Surrogate-model predictions for known or invented materials (not calculations):

## Al3AgBa2 [P63/mmc]
ML-r²SCAN results
reflectance (550 nm): 52.4 %

## RuSbO4 [I41md]
ML-r²SCAN results
width of hyperbolic range: 0.000 eV

## HgGa2TeSe3 [P1]
ML-r2SCAN+rVV10 results
density: 6.17 g/cm³

## Ca(ClO4)2 [R-3]
ML-r2SCAN+rVV10 shifted to the HSE06 gap results
refractive index at long wavelengths: 1.585

## Au9Ga2Al4Ti9 [P-3m1]
ML-r²SCAN results
elastic constant (C11): 225 GPa

## ordered Cs0.5K0.5CuTe [P21/m]
ML-r2SCAN+rVV10 results
electron density of states mass: 0.41 m_e

## PtCuIn [P4/nmm]
ML-r²SCAN results
density: 12.5 g/cm³

## Sc28Ba12CN7 [P-1]
ML-r²SCAN results
Young's modulus: 41.8 GPa

## TiCu6Rh [P4/mmm]
ML-r²SCAN results
Debye temperature: 371 K

## Ca2Sb3GaTi4 [P-4m2]
ML-r²SCAN results
permittivity at 633 nm (ε2): 14.6

## Mo5V2Ti4 [P-1]
ML-r²SCAN results
elastic constant (C12): 145 GPa

## Mg8CuSi8As2Pt2 [Amm2]
ML-r²SCAN results
plasmonic quality −ε1/ε2 at 633 nm: 0.03